ML estimates for materials that may not exist:

1. orthorhombic Pr-Mg-Ga compound PrMgGa3 (Cmcm), (131) slab: ML-DFT-r2SCAN work function 3.92 eV
2. MgSe2(100) (Pa-3)/MgO2H2(0001) (P-3m1) heterojunction: ML-r2SCAN+rVV10 with HSE06 band edges VBO (MgSe2 − MgO2H2) -0.17 eV
3. monoclinic strontium europium nickel arsenide SrEuNi4As4 (Pm): ML-DFT-r2SCAN elastic shear modulus 38.3 GPa
4. a-SrO–Ga2O3 (81 mol% SrO, 19 mol% Ga2O3): ML-r2SCAN+rVV10 (remark: a learned potential made the glass) formation energy E_f -2.75 eV atom⁻¹
5. Bi2Se3O10(100) (C2/c)/YbHg(100) (Pm-3m) stack: ML-r2SCAN+rVV10 (remark: this method failed a lab check) work of separation (WoS) 3.66 J/m2
6. rhombohedral barium europium fluoride BaEuF4 (R-3m): ML-DFT-HSE06 high-frequency dielectric constant 2.41
7. a-MgO–GeO2 (57 mol% MgO, 43 mol% GeO2): ML-DFT-r2SCAN (remark: a learned potential made the glass) energy of formation -2.51 eV atom⁻¹
8. TiN(001)/ScB2(10−11) (aluminium diboride type) interface: ML-r2SCAN+rVV10 (remark: this method failed a lab check) interfacial cleavage energy 1.85 J/m2
9. V3PtC (Pm-3m), (100) surface: an ML model of the study of adsorption in HSE06 (starting from r2SCAN's structures) O adsorption energy (HSE06) -2.21 eV
10. trigonal barium samarium titanium oxide BaSm4Ti4O15 (P-3): ML-DFT-r2SCAN high-frequency dielectric constant 5.31
11. cubic tungsten cobalt nitride W6Co6N (Fd-3m): ML-DFT-r2SCAN (remark: without LO-TO splitting) highest optical phonon frequency at Γ 559 1/cm
12. orthorhombic CaSbO3 (Pnma), (101) slab: ML-DFT-r2SCAN surface energy 0.42 J/m2